Estimates, from a fitted model

Columns: ML-estimated shear modulus [GPa]; ML-estimated thermal conductivity λ [W/(cm K)]
Si2ZnCdAs4 = 38 0.046
CoCaO₂ = 55 0.047
Ir₀.₉₇Sn₀.₀₃O₂ = 100 0.8
Ga₀.₀₈In₀.₉₂As = 29 0.10
Eu₂AuSn₂ = 24 0.078
ErOF = 74 0.053
YbZrInO₅ = 73 0.036
Tb2Se3 = 34 0.014
Ba₀.₄₂Ni₄Sb₇.₆₁Sn₄.₃₉ = 43 0.17
NaZrFeH₄N₄ = 32 0.030
Ti₂AlB = 100 0.33
Tm₂SnGe₂ = 40 0.14
MnSn(SiO3)2 = 47 0.024
Zr0.85Mn0.15N0.91 [Fm-3m] = 140 0.15
Ir₂C = 130 0.28
Al₀.₈₁C₂Ta₀.₄Ti₂.₆ = 130 0.24